Estimated by a model fitted to DFT

ML-predicted HSE06 run on monoclinic ZrO2 (P21/c), single S atom replacing O paired with interstitial N at nearest-neighbour distance (remark: shallow levels aren't counted) finished: +3/+1 level, VBM-referenced = 2 eV
ML-predicted HSE06 run on β-Ga2O3 (C2/m), Al on Ga's site next to interstitial vanadium (V, which isn't a vacancy) (remark: shallow levels aren't counted) finished: (3+/2+) CTL above the VBM = 1.93 eV